{"formula": "Li3NbO4", "sg": "C2/c", "case": "N on O's site, in the growth that favours it most", "xc": "ML-r2SCAN with HSE06 band edges", "remark": "further charges may be stable", "ΔH_f (E_F = E_VBM + E_g/2) [eV]": 1.67}
{"formula": "monoclinic HfSe₃(101̄) on cubic TiN(100)", "xc": "ML-r2SCAN+rVV10", "remark": "this method failed a lab check", "W_sep [J/m2]": 1.03}
{"formula": "SrZn2", "sg": "Fd-3m", "xc": "ML-r2SCAN meta-GGA", "K_0 [GPa]": 42.5}
{"formula": "Ba₂SiSe₄", "sg": "P2₁/m, No. 11", "xc": "ML-r2SCAN+rVV10", "electron effective mass [m0]": 0.81}